# Approximate values from a learned model for known or invented materials

- Ti3Mg/a-HfO2 interface: ML-r2SCAN meta-GGA (remark: a learned potential made the glass; this method failed a lab check) eWF 3.39 eV
- crystalline MoAgN2/a-Al2O3 interface: ML-r2SCAN meta-GGA (remark: a learned potential made the glass; this method failed a lab check) eWF 4.21 eV
- Tc3Al/a-ZrO2 interface, with 7 O/nm² at the interface: ML-r2SCAN meta-GGA (remark: a learned potential made the glass; this method failed a lab check) eWF 4.48 eV
- HfSi on amorphous Al2O3 with 4.5 O/nm² between them: ML-r2SCAN meta-GGA (remark: a learned potential made the glass; this method failed a lab check) eWF 4.07 eV
- crystalline Ta3Hf on amorphous ZrO2 with 7 O/nm² between them: ML-r2SCAN meta-GGA (remark: a learned potential made the glass; this method failed a lab check) eWF 3.68 eV
- crystalline MoTi/a-Al2O3 interface, with 7 O/nm² at the interface: ML-r2SCAN meta-GGA (remark: a learned potential made the glass; this method failed a lab check) eWF 4.19 eV
- VNb/a-HfO2 interface: ML-r2SCAN meta-GGA (remark: a learned potential made the glass; this method failed a lab check) eWF 3.72 eV
- crystalline V3Zr/a-HfSiO4 interface, with 4.5 O/nm² at the interface: ML-r2SCAN meta-GGA (remark: a learned potential made the glass; this method failed a lab check) eWF 3.95 eV
- crystalline NbPt/a-Al2O3 interface, with 4.5 O/nm² at the interface: ML-r2SCAN meta-GGA (remark: a learned potential made the glass; this method failed a lab check) eWF 4.79 eV
- crystalline Au3Cu/a-ZrO2 interface, with 7 O/nm² at the interface: ML-r2SCAN meta-GGA (remark: a learned potential made the glass; this method failed a lab check) eWF 6.19 eV
- Lu3Tc/a-Al2O3 interface: ML-r2SCAN meta-GGA (remark: a learned potential made the glass; this method failed a lab check) eWF 3.37 eV
- crystalline Zr3Tl/a-HfO2 interface: ML-r2SCAN meta-GGA (remark: a learned potential made the glass; this method failed a lab check) eWF 3.58 eV
- ZrPb/a-Al2O3 interface: ML-r2SCAN meta-GGA (remark: a learned potential made the glass; this method failed a lab check) eWF 4.05 eV
- Fe3Mg/a-SiO2 interface: ML-r2SCAN meta-GGA (remark: a learned potential made the glass; this method failed a lab check) eWF 3.45 eV
- Ta3Ti/a-HfSiO4 interface: ML-r2SCAN meta-GGA (remark: a learned potential made the glass; this method failed a lab check) eWF 4.06 eV
- Bi3Mg/a-ZrO2 interface: ML-r2SCAN meta-GGA (remark: a learned potential made the glass; this method failed a lab check) eWF 3.85 eV
- crystalline PtRu/a-HfSiO4 interface: ML-r2SCAN meta-GGA (remark: a learned potential made the glass; this method failed a lab check) eWF 5.32 eV
- crystalline ReTcC2 on amorphous HfSiO4: ML-r2SCAN meta-GGA (remark: a learned potential made the glass; this method failed a lab check) eWF 4.63 eV
- largely disordered Hf3Ba/a-SiO2 interface: ML-r2SCAN meta-GGA (remark: a learned potential made the glass; this method failed a lab check) eWF 2.85 eV
- crystalline Ru3Au/a-Al2O3 interface, with 4.5 O/nm² at the interface: ML-r2SCAN meta-GGA (remark: a learned potential made the glass; this method failed a lab check) eWF 5.80 eV
- Ni3Tc on amorphous HfO2 with 2 O/nm² between them: ML-r2SCAN meta-GGA (remark: a learned potential made the glass; this method failed a lab check) eWF 4.66 eV
- Ni3Al on amorphous HfO2: ML-r2SCAN meta-GGA (remark: a learned potential made the glass; this method failed a lab check) eWF 4.09 eV
- largely disordered TcNb on amorphous Al2O3: ML-r2SCAN meta-GGA (remark: a learned potential made the glass; this method failed a lab check) eWF 4.07 eV
- crystalline HfN on amorphous HfO2: ML-r2SCAN meta-GGA (remark: a learned potential made the glass; this method failed a lab check) eWF 3.55 eV
- largely disordered Al3Hf/a-HfO2 interface: ML-r2SCAN meta-GGA (remark: a learned potential made the glass; this method failed a lab check) eWF 3.55 eV
- crystalline AlTaN2/a-HfO2 interface, with 4.5 O/nm² at the interface: ML-r2SCAN meta-GGA (remark: a learned potential made the glass; this method failed a lab check) eWF 4.12 eV
- crystalline Mo3W/a-HfO2 interface, with 2 O/nm² at the interface: ML-r2SCAN meta-GGA (remark: a learned potential made the glass; this method failed a lab check) eWF 4.05 eV
- crystalline Re3W on amorphous HfSiO4: ML-r2SCAN meta-GGA (remark: a learned potential made the glass; this method failed a lab check) eWF 4.60 eV
- SbCo/a-SiO2 interface: ML-r2SCAN meta-GGA (remark: a learned potential made the glass; this method failed a lab check) eWF 4.56 eV
- LaSn/a-ZrO2 interface: ML-r2SCAN meta-GGA (remark: a learned potential made the glass; this method failed a lab check) eWF 3.57 eV
- Zr3In/a-ZrO2 interface, with 4.5 O/nm² at the interface: ML-r2SCAN meta-GGA (remark: a learned potential made the glass; this method failed a lab check) eWF 3.60 eV
- crystalline Sc3Sb on amorphous HfO2 with 4.5 O/nm² between them: ML-r2SCAN meta-GGA (remark: a learned potential made the glass; this method failed a lab check) eWF 3.41 eV